{"compound": "Ti5InNi2Ag3", "space_group": "P-4m2", "method": "ML-r²SCAN", "longitudinal sound velocity v_L [km s⁻¹]": 5.0}
{"compound": "ZrAsTe", "space_group": "P4/nmm", "method": "ML-r2SCAN+rVV10", "longitudinal sound velocity v_L [km s⁻¹]": 3.8}
{"compound": "YPdPtSn2", "space_group": "P4/nmm", "method": "ML-r²SCAN", "longitudinal sound velocity v_L [km s⁻¹]": 3.8}
{"compound": "rhombohedral Al8BiSn7SrY7", "space_group": "R-3", "method": "ML-r²SCAN", "longitudinal sound velocity v_L [km s⁻¹]": 4.5}
{"compound": "tetragonal Ga2MgTi2", "space_group": "P4/mbm", "method": "ML-r²SCAN", "longitudinal sound velocity v_L [km s⁻¹]": 6.2}
{"compound": "trigonal Ca2MgSb6", "space_group": "P-3m1", "method": "ML-r²SCAN", "longitudinal sound velocity v_L [km s⁻¹]": 3.3}
{"compound": "La3ScTe10Pb6", "space_group": "P-62m", "method": "ML-r2SCAN+rVV10", "longitudinal sound velocity v_L [km s⁻¹]": 3.1}
{"compound": "Ga2YSn", "space_group": "P4/mmm", "method": "ML-r²SCAN", "longitudinal sound velocity v_L [km s⁻¹]": 4.0}
{"compound": "triclinic Mg2NiO5", "space_group": "P-1", "method": "ML-r2SCAN+U", "longitudinal sound velocity v_L [km s⁻¹]": 7.8}
{"compound": "triclinic Fe9Ge8Sb3Si4", "space_group": "P1", "method": "ML-r²SCAN", "longitudinal sound velocity v_L [km s⁻¹]": 5.7}
{"compound": "Ca3Ga4Si2", "space_group": "C2/m", "method": "ML-r²SCAN", "longitudinal sound velocity v_L [km s⁻¹]": 5.6}
{"compound": "monoclinic Au2F8Tl", "space_group": "P21/c", "method": "ML-r²SCAN", "longitudinal sound velocity v_L [km s⁻¹]": 2.3}
{"compound": "triclinic IrMn2S6", "space_group": "P-1", "method": "ML-r2SCAN+rVV10", "longitudinal sound velocity v_L [km s⁻¹]": 3.8}
{"compound": "monoclinic Ca3In2Te4", "space_group": "C2/m", "method": "ML-r²SCAN", "longitudinal sound velocity v_L [km s⁻¹]": 3.4}
{"compound": "Ni8PdY2", "space_group": "C2/m", "method": "ML-r²SCAN", "longitudinal sound velocity v_L [km s⁻¹]": 5.4}
{"compound": "LaRu13", "space_group": "Fm-3c", "method": "ML-r²SCAN", "longitudinal sound velocity v_L [km s⁻¹]": 6.0}